Q: What does ML-r2SCAN+rVV10 give for melt-quenched amorphous Sc₀.₃₃Al₀.₂₉Hf₀.₂₁Ba₀.₁₇O₁.₅₂ (remark: a learned potential made the glass)?
A: The Young's modulus is 104 GPa.